Machine-learning estimates, not calculations

estimated r2SCAN+rVV10 gives Pnma TiSi(001) on P63/mmc La(0001) a work per unit area to separate the interface into two free surfaces of 2.69 J m-2.

estimated r2SCAN+rVV10 predicts that a Mo (110) [Im-3m]/RbCl (110) [Fm-3m] junction (remark: this method failed a lab check: work of separation) has a work per unit area to separate the interface into two free surfaces of 0.47 J m-2.